- HfSc₃Zn₆Ni₆Ag₂ (Fmmm, #69): ML-r²SCAN imaginary part of the interband dielectric function at 0.5 eV 99
- Mn₂MgRh₂ (C2/m, #12): ML-r²SCAN imaginary part of the interband dielectric function at 0.5 eV 47
- NiPt₄Ag (P4/mmm, #123): ML-r²SCAN imaginary part of the interband dielectric function at 0.5 eV 99
- Sr₈Mg₁₂In₃Ga₁₀Pd₁₈ (P2/m, #10): ML-r²SCAN imaginary part of the interband dielectric function at 0.5 eV 97
- Zn₂TiGa (Fm3̄m, #225): ML-r²SCAN imaginary part of the interband dielectric function at 0.5 eV 17
- Ti4MgAlO2 (P-6m2): ML-r²SCAN imaginary part of the interband dielectric function at 0.5 eV 47
- ScAuAl (P-62m): ML-r²SCAN imaginary part of the interband dielectric function at 0.5 eV 19
- MgZr₂Au (P4/mmm, #123): ML-r²SCAN imaginary part of the interband dielectric function at 0.5 eV 52
- Sc₃Ag (Pm3̄n, #223): ML-r²SCAN imaginary part of the interband dielectric function at 0.5 eV 52
- AgCu₅Zn₈ (I4̄, #82): ML-r²SCAN imaginary part of the interband dielectric function at 0.5 eV 126
- Li₄RhO (Cmcm, #63): ML-r²SCAN imaginary part of the interband dielectric function at 0.5 eV 12
- Bi₂Pd₈As (I4/mmm, #139): ML-r²SCAN imaginary part of the interband dielectric function at 0.5 eV 70
- Cr₂Ni₃Pt₃ (Pmmm, #47): ML-r²SCAN imaginary part of the interband dielectric function at 0.5 eV 80
- PdAuBi (Cmcm, #63): ML-r²SCAN imaginary part of the interband dielectric function at 0.5 eV 66
- Sc₆NbGa₂Sb₃ (P1̄, #2): ML-r²SCAN imaginary part of the interband dielectric function at 0.5 eV 41
- TaNiP₂ (Amm2, #38): ML-r²SCAN imaginary part of the interband dielectric function at 0.5 eV 43
- HfNb₃C₄ (Cmmm, #65): ML-r²SCAN imaginary part of the interband dielectric function at 0.5 eV 39
- Y₇Ge₆Se₂₀ (P2/m, #10): ML-r2SCAN+rVV10 imaginary part of the interband dielectric function at 0.5 eV 2.3
- Pr₁₀In₃Sn₂Te₅ (Cmcm, #63): ML-r2SCAN+rVV10 imaginary part of the interband dielectric function at 0.5 eV 32
- V₄GaC₂Se (P6̄m2, #187): ML-r²SCAN imaginary part of the interband dielectric function at 0.5 eV 61
- Nb2Ru2Pd (C2/m): ML-r²SCAN imaginary part of the interband dielectric function at 0.5 eV 93
- MnRh₄Ga₈ (I4/mmm, #139): ML-r²SCAN imaginary part of the interband dielectric function at 0.5 eV 71
- CaZr₂Ga₉ (P4/mmm, #123): ML-r²SCAN imaginary part of the interband dielectric function at 0.5 eV 77
- Ca₂YH₈ (R3, #146): ML-r²SCAN imaginary part of the interband dielectric function at 0.5 eV 2.3